Machine-learning estimates, not calculations

{"compound": "zinc-blende CdTe", "system": "Fe-Cl pair (Fe_{Cd}–Cl_{i})", "method": "ML-predicted HSE06 hybrid DFT", "binding energy Eb (Fermi level at the conduction band minimum, isolated defects minus complex) [eV]": 0.25}
{"compound": "monoclinic Ga2O3", "system": "As-Cl pair (As_{O}–Cl_{O})", "method": "ML-predicted HSE06 hybrid DFT", "remark": "shallow levels aren't counted", "transition level ε(6+/4+) measured from the VBM [eV]": 0.79}
{"compound": "zircon (ZrSiO4)", "system": "Mo-Te pair (Mo_{Si}–Te_{O})", "method": "surrogate HSE06 hybrid DFT", "binding energy Eb (Mo_{Si} (q = -2) + Te_{O} (q = 0) ⇌ (Mo_{Si}-Te_{O}) (q = -2), isolated defects minus complex) [eV]": 1.23}
{"compound": "α-Al2O3", "space_group": "#167", "system": "Ti-Na pair (Ti_{Al}–Na_{i})", "method": "ML-estimated HSE06 hybrid DFT", "remark": "shallow levels aren't counted", "transition level ε(+/0) measured from the VBM [eV]": 5.46}